Surrogate-model predictions

* AgMg(110) on Ni2Si(210) (Co2Si structure): surrogate r²SCAN+rVV10 (remark: this method has passed no lab check, and failed one on pairs that react) W_sep 2.6 J/m2
* cubic Ir(111) on a cubic LaB6(111) substrate: surrogate r²SCAN+rVV10 W_sep 3.2 J/m2
* tetragonal SnO(001) on a trigonal CaSb2O6(10-12) substrate: surrogate r²SCAN+rVV10 W_sep 0.7 J/m2
* cubic TmAu(111) on a tetragonal Sr4P2O(110) substrate: surrogate r²SCAN+rVV10 (remark: this method failed a lab check: work of separation) W_sep 1.4 J/m2
* P4/mmm CoPt(100) on Pnma ZrGe(001): surrogate r²SCAN+rVV10 W_sep 3.5 J/m2
* NiAl(110)/ZrSi(210): surrogate r²SCAN+rVV10 (remark: this method has passed no lab check, and failed one on pairs that react) W_sep 2.8 J/m2
* Rh(001)/CaMoO4(112): surrogate r²SCAN+rVV10 (remark: this method failed a lab check: a work of adhesion's change between two substrates) W_sep 1.1 J/m2
* cubic ThN(111) on a trigonal TiSe2(0001) substrate: surrogate r²SCAN+rVV10 W_sep 2.9 J/m2
* cubic Li2Se(110) on a tetragonal LaOCl(001) substrate: surrogate r²SCAN+rVV10 W_sep 0.5 J/m2
* hexagonal LaZn5(0001) on an orthorhombic Ag2SeO4(001) substrate: surrogate r²SCAN+rVV10 (remark: this method failed a lab check: work of separation) W_sep 1.9 J/m2
* cubic InP(100) on a tetragonal BaTiO3(100) substrate: surrogate r²SCAN+rVV10 W_sep 1.2 J/m2
* Pd(111)/HfGeO4(112): surrogate r²SCAN+rVV10 (remark: this method failed a lab check: a work of adhesion's change between two substrates) W_sep 1.6 J/m2
* Fm-3m YP(100) on Pnma Sr2Ge(001): surrogate r²SCAN+rVV10 (remark: this method failed a lab check: work of separation) W_sep 0.8 J/m2
* hexagonal Ti(10-10) on an orthorhombic BaSi2O5(100) substrate: surrogate r²SCAN+rVV10 (remark: this method failed a lab check: work of separation) W_sep 1.1 J/m2
* rhombohedral KLaS2(10-14) on a cubic Na3OCl(100) substrate: surrogate r²SCAN+rVV10 W_sep 1.4 J/m2
* P4/mmm FePt(100) on Pm-3m TiRu(111): surrogate r²SCAN+rVV10 W_sep 4.8 J/m2